ML estimates for possibly hypothetical materials (not calculations).

[an ML model of a dielectric-dependent hybrid + spin-orbit coupling] Ba0.5Sr0.5Sn0.25Ti0.75O3/CaSnO3 heterojunction, pseudomorphic on PrScO3(001) (remark: this method failed a lab check): conduction band lineup (CaSnO3 measured from Ba0.5Sr0.5Sn0.25Ti0.75O3) = 0.30 eV
[an ML model of a dielectric-dependent hybrid + spin-orbit coupling] β-Ga1.75In0.25O3/β-Al1.25In0.25Ga0.5O3 heterojunction, pseudomorphic on β-Al0.75Ga1.25O3(010) (remark: this method failed a lab check): conduction band lineup (β-Al1.25In0.25Ga0.5O3 measured from β-In0.25Ga1.75O3) = 1.03 eV
[an ML model of a dielectric-dependent hybrid + spin-orbit coupling] β-Ga2O3/β-Ga0.5Al1.5O3 heterojunction, pseudomorphic on β-Al1.25In0.5Ga0.25O3(−201) (remark: this method failed a lab check): conduction band lineup (β-Al1.5Ga0.5O3 measured from β-Ga2O3) = 1.19 eV
[an ML model of a dielectric-dependent hybrid + spin-orbit coupling] PbZr0.25Ti0.75O3/SrZr0.5Hf0.5O3 on La0.5Y0.5ScO3(001) (remark: this method failed a lab check): conduction band lineup (SrZr0.5Hf0.5O3 measured from PbZr0.25Ti0.75O3) = 2.25 eV
[an ML model of a dielectric-dependent hybrid + spin-orbit coupling] β-In0.5Al0.5GaO3/β-Ga2O3 heterojunction, pseudomorphic on β-In0.25Ga1.75O3(001) (remark: this method failed a lab check): conduction band lineup (β-Ga2O3 measured from β-Al0.5In0.5GaO3) = -0.06 eV
[an ML model of a dielectric-dependent hybrid + spin-orbit coupling] AgTaO3/Pb0.5Ba0.5TiO3 heterojunction, pseudomorphic on AgNbO3(001) (remark: this method failed a lab check): conduction band lineup (Ba0.5Pb0.5TiO3 measured from AgTaO3) = -0.37 eV
[an ML model of a dielectric-dependent hybrid + spin-orbit coupling] Ba0.5Pb0.5Zr0.5Ge0.5O3/NaTaO3 on LaGaO3(001) (remark: this method failed a lab check): conduction band lineup (NaTaO3 measured from Ba0.5Pb0.5Zr0.5Ge0.5O3) = -0.76 eV
[an ML model of a dielectric-dependent hybrid + spin-orbit coupling] La0.5Bi0.5ScO3/K0.5Ag0.5Ta0.25Nb0.75O3 on CaSnO3(001) (remark: this method failed a lab check): conduction band lineup (K0.5Ag0.5Ta0.25Nb0.75O3 measured from La0.5Bi0.5ScO3) = -1.62 eV